| compound | space group | system | theory | ΔH_sol (elemental solute reference) [eV] |
|---|---|---|---|---|
| ruthenium | No. 229 | isolated Ge solute atom | ML-r²SCAN | -0.14 |